Estimates, from a fitted model

# ML-estimated volume modulus [gigapascals]; ML-estimated elastic modulus E [GPa]
Li3GaH6 | 23.9 51
Zn0.74Fe0.1764Ni0.0036Mg0.08Al1.99O4 | 212 270
Mn3SnO | 85 120
NaBiSi2S6 (space group C2/c) | 31.7 44
Ca(FeBi3)4 | 61 62
Na3I2Cl5 | 13.7 15
HoSe3 | 51 65
ZnGe2 | 65 90